Surrogate-model predictions

compound; functional; remark; ideal work of separation [J/m2]
Hf2Ge (112) (I4/mcm)/GdAlO3 (110) (Pnma) interface; ML-estimated r2SCAN+rVV10; this method failed a lab check: work of separation; 2.2
Bi2Sn2O7 (110) (Fd-3m)/GaSb (110) (F-43m) interface; ML-estimated r2SCAN+rVV10; -; 0.6
AlGaN2 (010) (Pmc21) [wurtzite (10-10)]/Ca2GeO4 (010) (Pnma) interface; ML-estimated r2SCAN+rVV10; -; 1.4
DyH2 (111) (Fm-3m)/InGaO3 (0001) (P63/mmc) interface; ML-estimated r2SCAN+rVV10; this method failed a lab check: work of separation; 2.1
P4/mbm Nb3B2(100) on Pm-3m AuZn(110); ML-estimated r2SCAN+rVV10; -; 3.2
ZrS (001) (P4/nmm)/PdHg (110) (P4/mmm) interface; ML-estimated r2SCAN+rVV10; -; 0.9
GaP (111)A (F-43m)/ZnS (111)B (F-43m) interface; ML-estimated r2SCAN+rVV10; -; 2
Hf3Si2 (100) (P4/mbm)/Rb2O (110) (Fm-3m) interface; ML-estimated r2SCAN+rVV10; this method failed a lab check: work of separation; 2.1
NbB (010) with an Ag (111) overlayer; ML-estimated r2SCAN+rVV10; this method has passed no lab check, and failed one on pairs that react; 2.8
TbAs (100) (Fm-3m)/Ge4As2Te7 (0001) (R-3m) interface; ML-estimated r2SCAN+rVV10; this method failed a lab check: work of separation; 0.4
P4/mmm TaRu(110) on Fm-3m PbSe(100); ML-estimated r2SCAN+rVV10; this method failed a lab check: work of separation; 2.1
CoSi (100) (P213)/LaMg3 (111) (Fm-3m) interface; ML-estimated r2SCAN+rVV10; -; 2.7
Ag3Sn (100) (Pmmn)/YP (100) (Fm-3m) interface; ML-estimated r2SCAN+rVV10; -; 1.1
Ho (10-11) (P63/mmc)/V2C (010) (Pbcn) interface; ML-estimated r2SCAN+rVV10; -; 3.8
Li (100) (Im-3m)/FeS2 (100) (Pa-3) interface; ML-estimated r2SCAN+rVV10; this method failed a lab check: work of separation; 1.7
Yb (111) (Fm-3m)/V5Si3 (110) (I4/mcm) interface; ML-estimated r2SCAN+rVV10; -; 2.5
PbTiO3 (100) (Pm-3m)/CaI2 (0001) (P-3m1) interface; ML-estimated r2SCAN+rVV10; -; 0.3
Mo (100) (Im-3m)/ScF3 (110) (Pm-3m) interface; ML-estimated r2SCAN+rVV10; this method failed a lab check: work of separation; 1
TaN (10-10) (P-6m2)/PtAl (110) (P213) interface; ML-estimated r2SCAN+rVV10; -; 2
ScAl3 (100) (Pm-3m)/InP (110) (F-43m) interface; ML-estimated r2SCAN+rVV10; this method failed a lab check: work of separation; 1.4
MoGe2 (101) (Pnma)/Ti2GaN (0001) (P63/mmc) interface; ML-estimated r2SCAN+rVV10; -; 4.1
Pm-3m AuZn(100) on Pm-3m ScAl3(100); ML-estimated r2SCAN+rVV10; -; 2.8
NbSb2 (20-1) (C2/m)/Yb (100) (Fm-3m) interface; ML-estimated r2SCAN+rVV10; -; 2.2
I4/mmm In(001) on Pnma HfSi(110); ML-estimated r2SCAN+rVV10; -; 1.7
SrF2 (110) with a Be (0001) overlayer; ML-estimated r2SCAN+rVV10; this method failed a lab check: a work of adhesion's change between two substrates; 0.3
SrRuO3 (010) (Pnma)/Cs2TeBr6 (100) (Fm-3m) interface; ML-estimated r2SCAN+rVV10; this method failed a lab check: work of separation; 0.4
Pmmn Cu3Al(021) on Im-3m W(110); ML-estimated r2SCAN+rVV10; -; 3.9
TiSi-terminated Ti5Si3 (0001) with a K (110) overlayer; ML-estimated r2SCAN+rVV10; this method has passed no lab check, and failed one on pairs that react; 1
InPO4 (011) (Cmcm)/ZnGa2S4 (100) (I-4) interface; ML-estimated r2SCAN+rVV10; -; 1.1
CsPbBr3 (100) (Pm-3m)/KErS2 (0001) (R-3m) interface; ML-estimated r2SCAN+rVV10; -; 0.4
Nb3B2 (110) (P4/mbm)/KCl (100) (Fm-3m) interface; ML-estimated r2SCAN+rVV10; this method failed a lab check: work of separation; 0.6
C2/c ZrMo2O8(001) on P21/c Ca3WO6(10-1); ML-estimated r2SCAN+rVV10; -; 1.5